- Al6Cd3Bi4Sb2O21 in R32: ML-DFT-r2SCAN (remark: without LO-TO splitting) ω_max(Γ) 895 cm^-1
- Ru in P63/mmc, hexagonal, isolated Zr solute atom: ML-DFT-r2SCAN solution energy relative to the elemental solute -0.3 eV
- CaGa2S4 in Fddd, orthorhombic, antisite calcium on the sulfur sublattice: ML-r2SCAN with HSE06 band edges (remark: further charges may be stable) ε(-1/0) − E_v 3.0 eV
- (10-10) CaRh2O6 surface in P-31m, trigonal: ML-DFT-r2SCAN E_surf 1.1 J/m^2
- Na6TaSi9B3O28 in P3m1, trigonal, at 300 K: ML-DFT-r2SCAN κ_lat without phonon-isotope scattering 2.1 W/m·K
- B2 HoMg (110)/rhombohedral Te4O9 (0001): ML-r2SCAN+rVV10 (remark: this method failed a lab check) work per unit area to separate the interface into two free surfaces 5.0 J/m^2
- melt-quenched amorphous 59.2SiO2·21.1K2O·19.7P2O5: ML-r2SCAN with HSE06's shift (remark: a learned potential made the glass; this method failed a lab check) predicted optical band gap E_g from the Tauc plot 6.8 eV
- Ga2Ti6O13 in C2/m, monoclinic: ML-DFT-r2SCAN static k value 44